Machine-learning estimates, not calculations

| Formula | Symmetry | Case | Functional | Remark | Result |
|---|---|---|---|---|---|
| tetragonal SrTiO3 | I4/mcm | Mg on Ti's site next to interstitial K | ML-predicted HSE | shallow levels aren't counted | transition level above valence band (+1/-1) 0.7 eV |
| sinoite (Si2N2O) | - | beryllium interstitial next to fluorine on the nitrogen site (Be_i–F_N) | ML-predicted HSE | shallow levels aren't counted | transition level above valence band (0/-1) 5.73 eV |
| alpha-quartz SiO2 | P3221 | Nb on Si's site next to interstitial O | ML-predicted HSE | shallow levels aren't counted | transition level above valence band (+1/0) 2.18 eV |
| rhombohedral perovskite LaAlO3 | - | sulfur on the oxygen site next to sulfur on the oxygen site (SO–SO) | estimated HSE | shallow levels aren't counted | transition level above valence band (+2/0) 2.04 eV |
| β-Si3N4 | - | yttrium on the silicon site next to oxygen on the nitrogen site (YSi–ON) | estimated HSE | shallow levels aren't counted | transition level above valence band (-2/-4) 5.67 eV |
| m-HfO2 | - | titanium on the hafnium site next to boron on the hafnium site (TiHf–BHf) | surrogate HSE | shallow levels aren't counted | transition level above valence band (+2/+1) 0.3 eV |
| wurtzite ZnO | - | tin on the zinc site next to rhenium on the zinc site (SnZn–ReZn) | ML-estimated HSE | shallow levels aren't counted | transition level above valence band (+4/+3) 1.16 eV |
| diamond cubic Si | Fd-3m | fluorine interstitial next to a cobalt interstitial (F_i–Co_i) | surrogate HSE | shallow levels aren't counted | transition level above valence band (+2/0) 0.26 eV |
| cubic diamond (C) | - | copper interstitial next to boron on a lattice site (Cu_i–B_C) | ML-predicted HSE | shallow levels aren't counted | transition level above valence band (0/-1) 4.76 eV |
| rutile SnO2 | - | lithium on the tin site next to calcium on the tin site (LiSn–CaSn) | ML-estimated HSE | shallow levels aren't counted | transition level above valence band (+1/0) 0.58 eV |
| alpha-quartz GeO2 | P3121 | Cl on O's site next to Na on Ge's site | estimated HSE | shallow levels aren't counted | transition level above valence band (0/-1) 2.53 eV |
| 4H-SiC | - | sulfur on the carbon site next to ruthenium on the silicon site (SC–RuSi) | surrogate HSE | shallow levels aren't counted | transition level above valence band (+1/0) 2.46 eV |
| monoclinic InGaZnO4 | P2/m | oxygen vacancy next to scandium on the zinc site (VO–ScZn), an ordered alloy | ML-predicted HSE | shallow levels aren't counted | transition level above valence band (+3/+1) 2.23 eV |
| zinc-blende GaAs | F-43m | vanadium interstitial next to niobium on the gallium site | ML-HSE | shallow levels aren't counted | transition level above valence band (+1/0) 1.1 eV |
| zinc-blende GaP | F-43m | lithium on the gallium site next to aluminum on the gallium site (LiGa–AlGa) | ML-predicted HSE | shallow levels aren't counted | transition level above valence band (-1/-2) 0.58 eV |
| wurtzite GaN | - | beryllium interstitial next to tin on the gallium site (Be_i–Sn_Ga) | ML-HSE | shallow levels aren't counted | transition level above valence band (+3/+1) 2.64 eV |
| monoclinic ZrO2 | P21/c | Y on Zr's site next to interstitial Co | ML-estimated HSE | shallow levels aren't counted | transition level above valence band (+2/+1) 1.4 eV |
| A-type La2O3 | - | nitrogen on the oxygen site next to gallium on the lanthanum site (NO–GaLa) | surrogate HSE | shallow levels aren't counted | transition level above valence band (+5/+4) 1.32 eV |
| alpha-Al2O3 | R-3c | antimony on the aluminum site next to carbon on the oxygen site (SbAl–CO) | surrogate HSE | shallow levels aren't counted | transition level above valence band (+8/+6) 0.24 eV |
| w-AlN | - | cobalt interstitial next to phosphorus on the nitrogen site (Co_i–P_N) | estimated HSE | shallow levels aren't counted | transition level above valence band (+3/+2) 0.65 eV |
| rutile TiO2 | P42/mnm | Si on Ti's site next to interstitial F | ML-estimated HSE | shallow levels aren't counted | transition level above valence band (+1/0) 0.57 eV |
| β-Ga2O3 | C2/m | interstitial Co next to interstitial O | ML-estimated HSE | shallow levels aren't counted | transition level above valence band (+1/0) 2.39 eV |
| B1 MgO | - | iron interstitial next to phosphorus on the oxygen site (Fe_i–P_O) | ML-estimated HSE | shallow levels aren't counted | transition level above valence band (+4/+3) 0.58 eV |
| alpha-SnO | - | nitrogen on the oxygen site next to silver on the tin site (NO–AgSn) | surrogate HSE | shallow levels aren't counted | transition level above valence band (0/-1) 0.48 eV |
| zircon (ZrSiO4) | - | silicon-on-zirconium antisite next to cadmium on the silicon site (SiZr–CdSi) | ML-estimated HSE | shallow levels aren't counted | transition level above valence band (+1/0) 0.66 eV |
| cuprite Cu2O | - | zirconium on the copper site next to strontium on the copper site (ZrCu–SrCu) | ML-HSE | shallow levels aren't counted | transition level above valence band (+2/+1) 1.15 eV |
| CuAu-I ordered InGaAs2 | P-4m2 | Be on In's site next to Li on In's site, an ordered alloy | ML-predicted HSE | shallow levels aren't counted | transition level above valence band (0/-1) 0.12 eV |
| c-In2O3 | - | manganese interstitial next to magnesium on the indium site (Mn_i–Mg_In) | ML-estimated HSE | shallow levels aren't counted | transition level above valence band (+2/+1) 1.87 eV |
| monoclinic ordered Hf0.5Zr0.5O2 | Pc | tungsten on the hafnium site next to tantalum on the zirconium site (WHf–TaZr), an ordered alloy | ML-predicted HSE | shallow levels aren't counted | transition level above valence band (-3/-4) 5.39 eV |
| bixbyite Sc2O3 | - | lithium interstitial next to magnesium on the scandium site (Li_i–Mg_Sc) | surrogate HSE | shallow levels aren't counted | transition level above valence band (+1/0) 0.42 eV |
| cubic Y2O3 | - | sulfur on the oxygen site next to phosphorus on the oxygen site (SO–PO) | ML-predicted HSE | shallow levels aren't counted | transition level above valence band (+3/+1) 2.39 eV |
| zinc-blende ZnSe | F-43m | selenium vacancy next to lanthanum on the zinc site (VSe–LaZn) | ML-HSE | shallow levels aren't counted | transition level above valence band (+3/+1) 0.86 eV |